Approximate values: calculated results with some random noise added.

For a system consisting of a defect pair of a cadmium atom occupying a gallium lattice site and an interstitial fluorine atom in GaN (gallium nitride) (remark: Cd_Ga–F_i can rearrange into a lower defect; F_i can rearrange into a lower defect), the approximate HSE06 pairing energy for neutral defects (positive if bound) is 0.93 eV.
The short answer is that the approximate PBE0 E(2−/−) - E_VBM for a defect pair of a fluorine atom occupying an oxygen lattice site and an oxygen vacancy defect in baddeleyite (ZrO2) (remark: at or just beyond a band edge in HSE06) is 4.95 eV.
In the approximate PBE0 description of a defect pair of a carbon atom occupying a silicon lattice site and an interstitial fluorine atom in alpha-quartz SiO2 (P3_221, #154) (remark: C_Si–F_i(+1) can rearrange into a lower defect; C_Si–F_i(0) can rearrange into a lower defect; C_Si–F_i can rearrange into a lower defect), the E(0/+) - E_VBM is about 1.7 eV.
The value we adopt for the approximate HSE06 E(0/+) - E_VBM of a defect pair of a substitutional beryllium impurity and a substitutional magnesium impurity in cubic diamond (C) is 0.41 eV.
The E(0/+) - E_VBM obtained with approximate HSE06 for Sb on Si's site next to a vacancy of Si in diamond cubic Si (Fd-3m) is -0.2 eV.
Turning to InSe on PdSe2 (remark: this method failed a lab check: barrier for holes), the approximate r2SCAN+rVV10 with HSE06 band edges VBO (bottom layer relative to the top layer) amounts to 0.98 eV.
With approximate HSE06, the migration barrier height along [0 0 1] for migration of the nickel interstitial in polar orthorhombic HfO2 (Pca2_1, #29, +2 charge state, unpaired electrons: 2) is 2.23 eV.
The approximate r2SCAN+rVV10 functional places the work of separation (WoS) for tetragonal AlInAs2(100) [zincblende (110)] with a rhombohedral InSe(0001) overlayer at about 0.4 J m⁻².
